Compound, Space group, Theory, Remark, Result
BiOCl (001)/Ir (001) interface, -, ML-r²SCAN+rVV10 with HSE06 band edges, -, electron barrier 0.18 eV
"amorphous tin-selenium-sulfur (35 at.% Sn, 34 at.% Se and 31 at.% S)", -, ML-r²SCAN+rVV10, a learned potential made the glass, density 4.65 g/cm³
tetragonal Hf2SbO2, I4/mmm, ML-r²SCAN, -, predicted band gap 0.00 eV
orthorhombic Er3InS6(021), Cmc21, ML-r²SCAN, -, surface energy 0.63 J/m²
WO2 (100)/Rh (111) interface, -, ML-r²SCAN+rVV10, this method failed a lab check, work of separation 2.28 J/m²
Sr3Pr4O9, C2/m, ML-r²SCAN, -, bulk modulus 107 GPa
CoSn2 on InP (100), -, ML-r²SCAN, -, interface energy 0.64 J/m²
tetragonal Mg2BiSe3, P41, ML-HSE06, -, predicted band gap 1.21 eV